Neural-network predictions (not simulated directly).

According to ML-r2SCAN, CaCuLuSeTe2 (No. 63) has a hole mass of 0.52 mₑ.
At the ML-r2SCAN+rVV10 level, CsSe3TbZn (No. 63) shows a hole mass of 0.68 mₑ.
At the ML-r2SCAN level, Nb2O8SnZn (No. 15) shows a hole mass of 2.99 mₑ.
At the ML-r2SCAN+rVV10 level, CsGdTe2 (No. 166) shows a hole mass of 0.62 mₑ.
At the ML-r2SCAN level, O4SrTa2 (No. 59) shows a hole mass of 0.60 mₑ.
At the ML-r2SCAN+U level, Fe2O12P3Sc (No. 176) shows a hole mass of 6.1 mₑ.
At the ML-r2SCAN level, Ca2TlF8 (C2/m) shows a hole mass of 6.9 mₑ.
At the ML-r2SCAN+rVV10 level, C15H15P5O4 (No. 2) shows a hole mass of 8.4 mₑ.
According to ML-r2SCAN+U+rVV10, ZnMn4O10 (Pmm2) has a hole mass of 4.5 mₑ.
According to ML-r2SCAN, rubidium niobate (No. 15) has a hole mass of 8.8 mₑ.
According to ML-r2SCAN, Ac3Ag2Hf3P9S6Se12 (No. 2) has a hole mass of 2.78 mₑ.
According to ML-r2SCAN+U, NH4VO(PO4)·H2O (No. 4) has a hole mass of 17.6 mₑ.
According to ML-r2SCAN+rVV10, FrTaSnBr6 (P2/c) has a hole mass of 2.98 mₑ.
According to ML-r2SCAN+rVV10, averaged at 300 K, Y4Si3O12 (I-43d) has an average hole effective mass of 5.2 mₑ.
According to ML-r2SCAN+rVV10, As2OTe2 (P-1) has a hole mass of 0.69 mₑ.
At the ML-r2SCAN level, S2TlY (No. 166) shows a hole mass of 0.35 mₑ.
According to ML-r2SCAN, calcium zirconium trioxide (No. 167) has a hole mass of 1.98 mₑ.
According to ML-r2SCAN+rVV10, K2AgIrCl6 (Cc) has a hole mass of 2.95 mₑ.
At the ML-r2SCAN+rVV10 level, C18H16Cl2 (No. 2) shows a hole mass of 5.3 mₑ.
According to ML-r2SCAN+U, NiSc2SnO6 (R3) has a hole mass of 8.7 mₑ.
At the ML-r2SCAN level, MgMnCrCuTeS3 (P21) shows a hole mass of 1.51 mₑ.
According to ML-r2SCAN+rVV10, BiHgSe3 (No. 1) has a hole mass of 0.79 mₑ.
According to ML-r2SCAN, proustite silver orthothioarsenite has a hole mass of 0.53 mₑ.
According to ML-r2SCAN+rVV10, C20H24N2 (No. 2) has a hole mass of 6.1 mₑ.
According to ML-r2SCAN+U, CoCrNbO8Ti (No. 2) has a hole mass of 3.3 mₑ.
At the ML-r2SCAN+rVV10 level, BaTe5Th2 (No. 14) shows a hole mass of 0.62 mₑ.
At the ML-r2SCAN+rVV10 level, At9Cl12InPbSc (No. 2) shows a hole mass of 3.4 mₑ.
At the ML-r2SCAN level, Na5PS4Br2 (Amm2) shows a hole mass of 2.19 mₑ.
According to ML-r2SCAN+rVV10, Br2H12N18 (No. 60) has a hole mass of 9.2 mₑ.
At the ML-r2SCAN+U level, Ba2F6Mn (No. 164) shows a hole mass of 20.7 mₑ.
According to ML-r2SCAN+rVV10, CsRb(NH2)2 (Pm) has a hole mass of 2.43 mₑ.
According to ML-r2SCAN, C18H14CuN8 (No. 2) has a hole mass of 15.7 mₑ.